None of the values below was calculated or measured; each is a machine-learned estimate of what the named method would yield. Some random noise has been added.

Density functional theory with ML-predicted HSE06 puts the association energy (energy released on pairing, with all species neutral) for the nearest-neighbour configuration of a single Br atom replacing Si and the Mn interstitial in silicon at about 2.3 eV.
Within the ML-predicted r2SCAN+rVV10 approximation, the interfacial work of separation (both surfaces relaxed, impurity retained by the one that binds it more strongly) for the Tl(0001)-on-Ga2O3(100) (β-gallia structure) interface carrying B at a coverage of 0.57 ML (remark: this method failed a lab check: a work of adhesion's change between two substrates) takes the value about 0.4 J/m2.
With exchange and correlation described by ML-predicted HSE06, the interstitial detachment energy (cost of moving the added interstitial far from the cluster, all species neutral) for the complex formed when an interstitial Mo atom joins the vacancy-centred C4V cluster in germanium is 4.30 eV.
ML-predicted r2SCAN segregation energy for an interstitial Zr atom at the Si(110) face beneath a layer of Ca5Ge3 (remark: an idealized interface): about -1.28 eV.
If ML-predicted r2SCAN is used for a film of Au(001) on PtCoO2(01-12) (delafossite structure) with H at an areal density of 8.1 nm^-2 at the interface (remark: not checked against measurements), the resulting relaxed work of separation (cost per unit area of detaching the film, with the impurity on the more favourable face) is about 0.8 J/m².
